Surrogate-model predictions for materials that may not exist.

When Zr2MgGe in P21/m is calculated with ML-r²SCAN+rVV10, the enthalpy of formation is -0.49 eV/atom. We ran ML-r2SCAN on Sn2PtO6 in P-31m and found that its enthalpy of formation is -1.34 eV/atom. We ran an ML model of the study of adsorption in HSE06+D4 (starting from r²SCAN's structures) on the (01-11) surface of Li2CaBi2 in P-3m1 and found that its ΔE_ads of N (HSE06-D4) is 0.84 eV. We ran ML-r²SCAN+rVV10 with HSE06 band edges on monolayer GeSe on Pd(110) (remark: this method failed a lab check) and found that its electron barrier height is 1.00 eV. When P63/mmc Dy(0001) on R-3m BaSiF6(10-10) is calculated with ML-r²SCAN+rVV10 with HSE06 band edges (remark: this method failed a lab check; 4f levels left out), the electron barrier height is 2.41 eV. When the (011) surface of Sc3MnGa2 in Cmmm is calculated with ML-RPBE, the RPBE adsorption energy of C is 1.28 eV. When HfZrFe2O2 in P-4m2 is calculated with ML-r2SCAN, the predicted electronic band gap is 0.00 eV. When Y2RhIn3 in Pmm2 is calculated with ML-r2SCAN, the bulk modulus B0 is 76 GPa. We ran ML-r²SCAN+rVV10 on the (101) surface of SbOI in Pnma and found that its E_surf is 0.23 J/m2. When Al0.25Ga0.75N/In0.25Al0.75N on AlN(0001) is calculated with ML-HSE06+SOC (remark: this method failed a lab check), the valence band offset of Al0.25Ga0.75N with respect to In0.25Al0.75N is -0.07 eV. When In0.9375Ga0.0625As/Hg0.5Cd0.5S0.625Se0.375 on InAs(001) is calculated with ML-HSE06+SOC (remark: this method failed a lab check), the valence band offset of In0.9375Ga0.0625As with respect to Hg0.5Cd0.5S0.625Se0.375 is 0.58 eV. When IrZr on amorphous SiO2 is calculated with ML-r2SCAN (remark: a learned potential made the glass), the work of separation W_sep without relaxation is 2.07 J/m2. We ran ML-r²SCAN+rVV10 on the (02-21) face of Rb5Ti4Al6Pd5 in R3m and found that its E_surf is 0.54 J/m2. We ran ML-r²SCAN+rVV10 on La2AsSe in P4/mmm and found that its enthalpy of formation is -2.10 eV/atom. When Ca5Al2Ga2Sn4Bi8 in Pmm2 is calculated with ML-r²SCAN+rVV10, the enthalpy of formation is -0.42 eV/atom. We ran ML-PBEsol on Y2SN in P63/mmc and found that its electron-phonon resistivity at 300 K is 25.4 μΩ·cm. We ran ML-HSE06 on La2CdS4 in Fd-3m and found that its ε_inf is 5.19. We ran ML-r²SCAN+rVV10 on monolayer InSe on a Cu(100) electrode and found that its ideal work of separation (unrelaxed) is 0.85 J/m2. We ran ML-r²SCAN with HSE06 band edges on a K-for-Ba substitution in palmierite-type Ba3(PO4)2 (remark: further charges may be stable) and found that its ε(0/−1) − Ev is 1.27 eV. We ran ML-r²SCAN+U on BaCaCoRuO6 in R-3 (remark: without LO-TO splitting) and found that its highest-frequency Γ mode without LO–TO splitting is 732 cm⁻¹. When the junction between In0.9375Ga0.0625As0.9375P0.0625 and InxAl1−xAs (x = 0.25), coherently strained to (001)-oriented InP is calculated with ML-HSE06+SOC (remark: this method failed a lab check), the valence band offset of In0.9375Ga0.0625As0.9375P0.0625 with respect to In0.25Al0.75As is 0.41 eV. When a Zr vacancy in ordered Zr0.75Ti0.25O2 in I-42m is calculated with ML-HSE06 (remark: further charges may be stable), the ε(+1/0) − Ev is 1.60 eV. When Ni4AuGa3 in Cmmm is calculated with ML-r2SCAN, the modulus of rigidity is 52 GPa. When H in an interstitial position in As2Se2O in C2/m is calculated with an ML model of the study of a defect (r²SCAN+rVV10, against HSE06's band edges) (remark: further charges may be stable), the mid-gap defect formation energy in the most favourable chemical-potential limit is 0.85 eV.